Estimates, from a fitted model

For each compound: ML-estimated band gap [electron-volts]; ML-estimated Debye temperature [kelvin]
Al3Ti2Ba8Cs9As14 = 0.96 158
C2Ga3N5 = 3.77 423
Rb3NMo3O13 = 3.15 239
Bi6I7 (#12) = 0.25 101
Ge0.48TePb0.52 = 0.50 150
Sn2Cd3Sc4K2S14 = 2.06 259
Al2PbS4 = 2.81 252
KAs3F10 = 5.95 209
Tl3Nb2AsS11 = 1.74 185
InSb0.42As0.58 = 0.13 224
Bi1.95Nb0.05Se3 = 0.48 171
Ca2YSbO6 = 4.17 537
ErNaTe2 (#166) = 2.24 192
FeCrBi2S0.05O5.95 = 2.07 329
WYb3Nd3Br4O10 = 3.11 303
RuS1.71Te0.19 = 1.20 481